Values estimated by a neural network for materials that may not exist (not simulated directly):

Ca<sub>2</sub>SiO<sub>4</sub> (C2/m), (010) slab, from the bulk band edges by ML-hybrid DFT (HSE06) => E<sub>vac</sub> − E<sub>VBM</sub> 5.65 eV
F1 N1 O3 Pb1 (10-2) surface (P2_1/c, No. 14), from the bulk band edges by ML-hybrid DFT (HSE06) => E<sub>vac</sub> − E<sub>VBM</sub> 8.00 eV